Machine-learning estimates, not calculations

{"compound": "monoclinic HfO2", "system": "S on the O site next to an Y atom occupying a Hf site", "method": "ML-HSE06", "binding energy for E_F pinned at mid-gap [eV]": 0.21}
{"compound": "HfSiO4", "space_group": "I41/amd", "system": "substitutional Cu on the Hf site in the first coordination shell of a single B atom replacing Si", "method": "surrogate HSE06", "binding energy (positive if they attract) (B_Si(0) + Cu_Hf(-1) → B_Si–Cu_Hf(-1)) [eV]": 1.14}
{"compound": "zinc-blende CdTe", "system": "Br on Te's site next to Ta on Cd's site", "method": "estimated HSE06", "energy lowering upon pairing, Br_Te(+1) + Ta_Cd(+1) + e⁻ → Br_Te–Ta_Cd(+1) [eV]": -0.14}
{"compound": "2H-AlN", "system": "extra, interstitial manganese atom beside arsenic at a nitrogen site", "method": "surrogate HSE06", "binding energy (positive if they attract) (between neutral defects) [eV]": 0.34}